{"formula": "Cu(111) on Ti2N(110) (anti-rutile structure)", "xc": "ML-r2SCAN+rVV10", "remark": "this method failed a lab check", "W_sep [J m⁻²]": 3.03}